# Approximate values from a learned model for possibly hypothetical materials (not simulated directly)

We ran ML-DFT-r2SCAN on yttrium magnesium gold oxide (YMgAuO3) [P3, #143] and found that its TD derived from the average phonon frequency is 591 K.